We used a machine-learned model to estimate what the named method would give for every value below; these are not calculations or measurements. Some random noise has been added.

Our surrogate r2SCAN estimate of the dopant segregation energy for the Mn interstitial at an interface site in the Ta2C/Si(001) stack (remark: an idealized interface) is -2.8 eV.
For the interface segregation energy of Au at an interstitial site at the buried interface of CoSi2 (fluorite type)-covered Ge(110) (remark: an idealized interface), surrogate r2SCAN yields -1.8 eV.
For B on the Si sublattice at the interface that SiGe(001) forms with Sr (fcc) (remark: an idealized interface), the surrogate r2SCAN segregation energy (final minus initial energy as the dopant leaves the semiconductor interior for the best interface site) is 0.0 eV.
In the surrogate r2SCAN description of an interface between Sn and Si(001) containing a single B interstitial (remark: an idealized interface), the best-site segregation energy (interface minus semiconductor interior) is about -2.09 eV.
We report the surrogate r2SCAN best-site segregation energy (interface minus semiconductor interior) for the Tl (hcp)/Ge(111) interface with Mg at a site normally held by Ge (remark: an idealized interface) as -0.9 eV.
Applied to an interface between ZrGe2 and Si(001) containing the Cu interstitial (remark: an idealized interface), surrogate r2SCAN gives the segregation energy per dopant atom as -1.4 eV.
For one H atom in an interstitial position at the interface between Nb3Ga (relaxed from COD 1522559) and Si(111) (remark: an idealized interface), surrogate r2SCAN gives the bulk-to-interface transfer energy (dopant energy at the best interface site minus that in the semiconductor) as -1.37 eV.
Surrogate r2SCAN bulk-to-interface segregation energy for substitutional Zn placed at the TiAl2-on-Si(111) interface (remark: an idealized interface): about -2.4 eV.
With the surrogate r2SCAN functional, the best-site segregation energy for a single Li interstitial at the interface that Ge(001) forms with amorphous Ho0.7Si0.3O1.41N0.16 (remark: an idealized interface; a learned potential made the glass) works out to -2.8 eV.
The surrogate r2SCAN data give the best-site segregation energy for Sc at an interstitial site at an interface site in the Sc5Si3/Si(111) stack (remark: an idealized interface) as -1.90 eV.
In this work, the dopant segregation energy for the Bi (arsenic type)/Si(001) heterointerface hosting an interstitial Zr atom (remark: an idealized interface) at the surrogate r2SCAN level is -0.9 eV.
Checked the surrogate r2SCAN bulk-to-interface segregation energy for one P atom in place of a host Si atom located at the Si(110)/RuO2 (rutile type) boundary (remark: an idealized interface) and got -0.4 eV.
[surrogate r2SCAN] The interfacial segregation energy (energy at the preferred interface site, taking the semiconductor interior as zero) for a substitutional Mg atom at the interface of amorphous Y0.9Hf0.1O1.55 on SiGe3(001) (remark: an idealized interface; a learned potential made the glass) is about -1.86 eV.
As for an extra Nb atom between lattice sites at the interface of SiGe(001) with an overlayer of Gd3Si5 (remark: an idealized interface), the interfacial dopant segregation energy with surrogate r2SCAN comes out at about -1.7 eV.
The entry for one Mg atom in place of a host Si atom at the Si(001) face beneath a layer of amorphous Zn0.7Zr0.3O1.3 (remark: an idealized interface; a learned potential made the glass) records the surrogate r2SCAN segregation energy (best interface site versus semiconductor bulk, negative values favour pile-up) as about -2.2 eV.
If you need the best-site segregation energy for Ta at an interstitial site at the plane of contact between Li and Ge(111) (remark: an idealized interface), surrogate r2SCAN gives -2.40 eV.
For the Zn_i defect at an interface site in the PtGe/Si(001) stack (remark: an idealized interface), surrogate r2SCAN gives the segregation energy (energy change on moving the dopant from inside the semiconductor to its most stable interface site) as -2.12 eV.
